Machine-learning estimates, not calculations

With estimated HSE06, we obtain for a defect pair of a Se substitutional and a Na interstitial defect (Se_{Si}–Na_{i}) in Si a binding energy of the complex for Se_{Si} (q = 0) + Na_{i} (q = +1) -> (Se_{Si}–Na_{i}) (q = +1) (energy released on pairing) of 0.48 eV. Calculations on a defect pair of Cd replacing Zr and a Mn interstitial defect (Cd_{Zr}–Mn_{i}) in zircon-type ZrSiO4 with ML-estimated HSE06 yield a binding energy of the complex for Cd_{Zr} (q = -1) + Mn_{i} (q = +4) -> (Cd_{Zr}–Mn_{i}) (q = +3) (energy released on pairing) of 2.81 eV. Calculations on a defect pair of F replacing O and a C interstitial defect (F_{O}–C_{i}) in monoclinic ZrO2 (P21/c, No. 14) with surrogate HSE06 yield a binding energy of the complex for F_{O} (q = +1) + C_{i} (q = -2) -> (F_{O}–C_{i}) (q = -1) (energy released on pairing) of 0.79 eV. With estimated HSE06, we obtain for a defect pair of Be replacing Hf and Nb replacing Hf (Be_{Hf}–Nb_{Hf}) in baddeleyite-type HfO2 a binding energy of the complex for Be_{Hf} (q = +1) + Nb_{Hf} (q = +1) -> (Be_{Hf}–Nb_{Hf}) (q = +2) (energy released on pairing) of 0.17 eV. Calculations on a defect pair of Be replacing Zr and a Be interstitial defect (Be_{Zr}–Be_{i}) in ordered Hf0.5Zr0.5O2 (Pc, No. 7) (alloy with ordered site occupancy) with estimated HSE06 (remark: shallow levels aren't counted) yield an E_CBM - E(0/2-) of 0.58 eV. Calculations on a defect pair of a Si-on-C antisite and a Li interstitial defect (Si_{C}–Li_{i}) in 4H-SiC with ML-predicted HSE06 (remark: shallow levels aren't counted) yield an E(+/-) - E_VBM of 3.02 eV. With ML-estimated HSE06, we obtain for Li on Al's site next to Zr on Al's site in α-Al2O3 (R-3c) a binding energy of the complex for EF at midgap (energy released on pairing) of 1.32 eV. With ML-HSE06, we obtain for Lu on Mg's site next to Y on Mg's site in MgO (Fm-3m) (remark: shallow levels aren't counted) an acceptor ionization energy (0/-) of 6.4 eV. Calculations on migration of the Ni interstitial in ZnSe (zinc selenide) (2+ charge state) with ML-predicted r²SCAN yield a migration barrier of 0.53 eV. With ML-predicted HSE06, we obtain for a defect pair of Ti replacing Cu and a H interstitial defect (Ti_{Cu}–H_{i}) in cuprite (Cu2O) (remark: shallow levels aren't counted) an E(2+/+) - E_VBM of 0.08 eV. Calculations on a defect pair of S replacing O and a F interstitial defect (S_{O}–F_{i}) in beta-Ga2O3 (C2/m, No. 12) with surrogate HSE06 yield a binding energy of the complex for S_{O} (q = +4) + F_{i} (q = -1) -> (S_{O}–F_{i}) (q = +3) (energy released on pairing) of 2.31 eV. Calculations on a defect pair of Mg replacing Zn and Sc replacing Zn (Mg_{Zn}–Sc_{Zn}) in ZnO (zinc oxide) with ML-estimated HSE06 yield a binding energy of the complex for EF at the VBM (energy released on pairing) of 0.02 eV. Calculations on migration of the W interstitial in C (Fd-3m, No. 227) (diamond-cubic, 1+ charge state) with ML-estimated r²SCAN yield a migration barrier of 3.24 eV. Calculations on a defect pair of F replacing N and a Cl interstitial defect (F_{N}–Cl_{i}) in sinoite (Si2N2O) with surrogate HSE06 yield a binding energy of the complex for EF at the CBM (energy released on pairing) of -0.02 eV. With surrogate HSE06, we obtain for a defect pair of Cd replacing B and Nb replacing B (Cd_{B}–Nb_{B}) in c-BN a binding energy of the complex for EF at the CBM (energy released on pairing) of 0.06 eV. With surrogate HSE06, we obtain for a defect pair of C replacing Y and Ge replacing Y (C_{Y}–Ge_{Y}) in cubic Y2O3 (Ia-3, No. 206) a binding energy of the complex for C_{Y} (q = +1) + Ge_{Y} (q = -1) -> (C_{Y}–Ge_{Y}) (q = 0) (energy released on pairing) of 1.62 eV. Calculations on a defect pair of a Na interstitial defect and a native O interstitial (Na_{i}–O_{i}) in α-quartz SiO2 (P3221, No. 154) with surrogate HSE06 yield a binding energy of the complex for Na_{i} (q = +1) + O_{i} (q = -2) -> (Na_{i}–O_{i}) (q = -1) (energy released on pairing) of 2.9 eV. Calculations on a defect pair of Ga replacing Si and Ta replacing Si (Ga_{Si}–Ta_{Si}) in beta-Si3N4 with ML-predicted HSE06 (remark: shallow levels aren't counted) yield an acceptor ionization energy (0/-) of 4.42 eV. Calculations on a defect pair of Na replacing Ge and Sc replacing Ge (Na_{Ge}–Sc_{Ge}) in quartz-type GeO2 with ML-predicted HSE06 yield a binding energy of the complex for Na_{Ge} (q = -1) + Sc_{Ge} (q = -1) -> (Na_{Ge}–Sc_{Ge}) (q = -2) (energy released on pairing) of 0.5 eV. Calculations on a defect pair of W replacing In and Y replacing In (W_{In}–Y_{In}) in InP (indium phosphide) with ML-predicted HSE06 yield a binding energy of the complex for EF at the CBM (energy released on pairing) of 0.1 eV. With ML-estimated HSE06, we obtain for a defect pair of Mg replacing In and Y replacing Ga (Mg_{In}–Y_{Ga}) in InGaZnO4 (indium gallium zinc oxide) (P2/m, No. 10) (alloy with ordered site occupancy) a binding energy of the complex for Mg_{In} (q = +1) + Y_{Ga} (q = 0) -> (Mg_{In}–Y_{Ga}) (q = +1) (energy released on pairing) of 0.31 eV. Calculations on a defect pair of Lu replacing Al and Zr replacing Al (Lu_{Al}–Zr_{Al}) in AlN (aluminum nitride) with ML-predicted HSE06 yield a binding energy of the complex for EF at the VBM (energy released on pairing) of -0.04 eV. Calculations on Ta migration by the vacancy mechanism in Au (Fm-3m) (fcc, on Au's site, paired with a vacancy of Au) with estimated r²SCAN yield a migration barrier of 1.02 eV. Calculations on a defect pair of I replacing Te and a H interstitial defect (I_{Te}–H_{i}) in CdTe (cadmium telluride) with ML-estimated HSE06 yield a binding energy of the complex for I_{Te} (q = +1) + H_{i} (q = -1) -> (I_{Te}–H_{i}) (q = 0) (energy released on pairing) of 0.7 eV.